These calculated values have been blurred a little, so none is exact

Y2O3, mobile interstitial C [-2], bixbyite by approximate r2SCAN → migration barrier (along [0 1 0]) 1.72 eV
rock-salt MgO, 1NN complex of B at a site normally held by Mg with B substituting for Mg by approximate HSE06 → stabilization energy of the pair in B_Mg(-1) + B_Mg(0) → B_Mg–B_Mg(-1) 4.55 eV
4H-SiC (P63mc), Be in place of one Si atom next to P replacing a Si atom by approximate HSE06 → 0/-1 level below the conduction band minimum 1.97 eV
rhombohedral LaAlO3 (R-3c), hydrogen atom at an interstitial site beside a lanthanum vacancy by approximate HSE06 (remark: the host may rearrange around v_La–H_i(+1); the host may rearrange around v_La–H_i(0)) → thermodynamic charge transition level (+1/0) from the valence band 0.22 eV
w-AlN, substitutional Li on the Al sublattice paired with a Li atom occupying an Al site by approximate HSE06 (remark: Li_Al–Li_Al(-4) may not be converged; Li_Al–Li_Al can rearrange into a lower defect) → Fermi-level-dependent binding energy at the conduction band's bottom -2.25 eV
zinc-blende GaAs (F-43m), substitutional O on the As site and the Ga vacancy on neighbouring sites by approximate HSE06 (remark: v_Ga can rearrange into a lower defect) → binding energy of the neutral pair 2.18 eV
wurtzite GaN, Zn at a Ga site next to a F atom at an interstitial site by approximate HSE06 (remark: Zn_Ga–F_i can rearrange into a lower defect; F_i can rearrange into a lower defect) → binding energy (positive if they attract) (Zn_Ga(-1) + F_i(0) → Zn_Ga–F_i(-1)) 0.32 eV
HfZrO4 (Pc), nearest-neighbor pair of a missing O atom and N at an O site, an ordered alloy by approximate HSE06 (remark: N_O–v_O(+5) may not be converged; a level of N_O–v_O may be missing) → transition level above valence band (+5/+3) 1.65 eV
β-Si3N4, interstitial H beside a missing N atom by approximate HSE06 → binding energy of the +2 complex 0.03 eV
β-Ga2O3, Ga vacancy adjacent to Be on the Ga sublattice by approximate HSE06 (remark: Be_Ga–v_Ga can rearrange into a lower defect; v_Ga can rearrange into a lower defect) → reaction energy gain for Be_Ga(-1) + v_Ga(-1) → Be_Ga–v_Ga(-2) 0.03 eV
wurtzite ZnO, Li_Zn-Li_Zn complex by approximate HSE06 → (0/-1) level measured from the valence band maximum 0.78 eV
anatase (TiO2), N_O-N_O complex by approximate HSE06 (remark: the host may rearrange around N_O(+3); a level of N_O–N_O may be missing) → complex binding energy for total charge +2 4.2 eV
polar orthorhombic HfO2, vacant O site adjacent to one Zr atom in place of a host Hf atom by approximate HSE06 → binding energy (positive if they attract) (Zr_Hf(0) + v_O(-1) → Zr_Hf–v_O(-1)) 0.41 eV
monoclinic ZrO2 (P21/c), empty O lattice site next to the Ta_Zr substitutional defect by approximate HSE06 → ε(+1/0) − E_V 4.54 eV
alpha-quartz SiO2 (P3221), Ge_Si-Cu_i complex by approximate HSE06 → binding energy of the +2 complex -0.27 eV
zircon, ZrSiO4, V_Si-H_i complex by approximate HSE06 (remark: the host may rearrange around v_Si–H_i(0)) → 0/-3 ionization level above the VBM 2.11 eV